Surrogate-model predictions

4H-SiC [P63mc], Au at a site normally held by C directly beside the Si monovacancy
functional: surrogate HSE06
charge-neutral pair binding energy: 4.58 eV

HfO2, diffusing N interstitials with charge -3, monoclinic
functional: ML-estimated HSE06
migration barrier: 2.28 eV

GaN, interstitial B atom carrying total charge -1, wurtzite
functional: estimated HSE06
diffusion barrier: 1.82 eV

alpha-Al2O3 [R-3c], single Cl atom replacing O and the Cu_i defect on neighbouring sites
functional: ML-predicted HSE06
energy lowering upon pairing, Cl_O(+1) + Cu_i(+2) → Cl_O–Cu_i(+3): -0.49 eV